Estimates for ideal, clean interfaces

Pt3Si (11-1) on a Ba3P2O8 (0001) substrate by ML-predicted r2SCAN+rVV10 (remark: this method failed a lab check: work of separation) -> work of separation 0.81 J/m²